| Formula | Space group | Theory | Incompressibility [GPa] |
|---|---|---|---|
| Al<sub>2</sub>GeCN<sub>2</sub> | P3m1 | ML-r²SCAN+rVV10 | 205 |